Machine-learning estimates, not calculations

Calculations on ZnF₂(110) grown on Ag₂MoO₄(110) with surrogate r2SCAN+rVV10 yield an ideal work of separation (W_sep) of 0.7 J/m². With surrogate r2SCAN+rVV10, we obtain for Co₂FeAl(110) grown on NbP(103) an ideal work of separation (W_sep) of 3.4 J/m². Calculations on NbTe₂(20-1) grown on NiSi₂(111) with surrogate r2SCAN+rVV10 yield an ideal work of separation (W_sep) of 0.8 J/m². With surrogate r2SCAN+rVV10, we obtain for CuInTe₂(110) grown on Te(10-10) an ideal work of separation (W_sep) of 0.5 J/m². With surrogate r2SCAN+rVV10, we obtain for ZrSi(001) grown on PrH₂(111) an ideal work of separation (W_sep) of 1.7 J/m². Calculations on Y₂Si₂O₇(110) grown on TeO₂(110) with surrogate r2SCAN+rVV10 yield an ideal work of separation (W_sep) of 1 J/m². Calculations on P4/nmm ZrSiS(001) on P6/mmm ThNi2(10-11) with surrogate r2SCAN+rVV10 yield an ideal work of separation (W_sep) of 1.7 J/m². With surrogate r2SCAN+rVV10, we obtain for SrO(100) grown on Sr₃Sn₂O₇(100) an ideal work of separation (W_sep) of 0.6 J/m².